This document contains no calculations or measurements, only machine-learned estimates of what each named method would give. Some random noise has been added.

In this work, the stepwise interstitial binding energy for vanadium at an interstitial site bound to a monovacancy with three C substituted in its first shell in Si (Fd-3m) (remark: all defects neutral) at the surrogate HSE06 level is 3.96 eV.
Within the surrogate HSE06 approximation, the binding energy (neutral pair relative to its separate neutral parts, positive if bound) for a single F atom replacing Si paired with Bi on the Si sublattice at nearest-neighbour distance in SiGe (F-43m) takes the value 1.0 eV.
Next is Ga substituting for Ge with Mg occupying one Ge site as its nearest neighbour in SiGe, where surrogate HSE06 puts the pairing energy (isolated neutral defects minus neutral pair, positive if bound) at 0.72 eV.
Next is the dopant-decorated vacancy N2V in Ge (Fd-3m) with the Cu interstitial attached, where surrogate HSE06 puts the interstitial detachment energy (cost of moving the added interstitial far from the cluster, all species neutral) at about 3.1 eV.
If surrogate HSE06 is used for one Al atom in an interstitial position immediately neighbouring B on the Ge sublattice in SiGe (F-43m) (remark: all defects neutral), the resulting defect-pair binding energy is 1.38 eV.
We consider substitutional Sb on the Ge site and the N-on-Ge substitution on neighbouring sites in Ge (Fd-3m), for which the surrogate HSE06 pair binding energy (neutral charge states, negative if unbound) is 1.6 eV.
As for a pair of adjacent defects in Ge comprising substitutional Re on the Ge site and an extra vanadium atom between lattice sites, the pairing energy (isolated neutral defects minus neutral pair, positive if bound) with surrogate HSE06 comes out at 2.59 eV.
Q: What is the surrogate HSE06 pairing energy (isolated neutral defects minus neutral pair, positive if bound) for one Sc atom in an interstitial position paired with a single Sc atom replacing Ge at nearest-neighbour distance in SiGe (F-43m)? A: about 2.2 eV.
The surrogate HSE06 prediction for the binding energy (drop in energy from two distant neutral defects to one neutral pair) of SiGe, ordered as zinc blende (the real alloy is random) containing the Re_Ge substitutional defect and substitutional Ta on the Si site as nearest neighbours is 2.4 eV.
If surrogate HSE06 is used for Al on the Ge sublattice directly beside Re occupying one Si site in SiGe, ordered as zinc blende (the real alloy is random) (remark: all defects neutral), the resulting defect-pair binding energy is 0.2 eV.
For the defect in germanium made by adding the Cr_i defect to a dopant-vacancy complex of composition Zn2V, the surrogate HSE06 interstitial binding energy (relative to the existing neutral cluster and a distant neutral interstitial, positive if bound) is 2.19 eV.
The surrogate HSE06 data give the pair binding energy (energy of the isolated neutral defects minus that of the neutral pair) for the Hf_Ge substitutional defect and Cu occupying one Ge site on neighbouring sites in Ge as about 1.18 eV.
For a defect pair in Si (Fd-3m) with an interstitial Ru atom next to a single Nb interstitial, surrogate HSE06 gives the binding energy (drop in energy from two distant neutral defects to one neutral pair) as about 1.01 eV.
